The numbers that follow are not calculations or measurements: all are machine-learned estimates of what the specified method would give. Some random noise has been added.

Here the segregation energy per dopant atom for interstitial Pd at the interface between V3Ge (relaxed from COD 1538974) and Si(111) (remark: an idealized interface) is given by ML-r²SCAN as -1.8 eV.
The predicted segregation energy per dopant atom for the ZrO1.71N0.19/SiGe3(001) interface with interstitial Li (remark: an idealized interface; a learned potential made the glass), using ML-r²SCAN, is -1.9 eV.
Going by ML-r²SCAN, the segregation energy (final minus initial energy as the dopant leaves the semiconductor interior for the best interface site) for one In atom in place of a host Ge atom at the boundary between Ge(111) and a film of TiSi (remark: an idealized interface) should be about -1.1 eV.
Question: For As occupying one Si site at the buried interface of Ni2Ge-covered Si(110) (remark: an idealized interface), what is the interfacial dopant segregation energy in ML-r²SCAN? Answer: -0.5 eV.
System: interstitial O in the interfacial region of TiGe2/SiGe(001) (remark: an idealized interface); functional: ML-r²SCAN; interfacial dopant segregation energy: -1.7 eV.
Note that the ML-r²SCAN dopant segregation energy (best interface site relative to the semiconductor interior, negative if the interface is preferred) for the Hf interstitial at the interface between YGe and Si(111) (remark: an idealized interface) is about -1.6 eV.
The ML-r²SCAN interfacial dopant segregation energy for substitutional B at an interface site in the Sr5Ge3 (relaxed from COD 8101451)/Si(110) stack (remark: an idealized interface) is -0.59 eV.
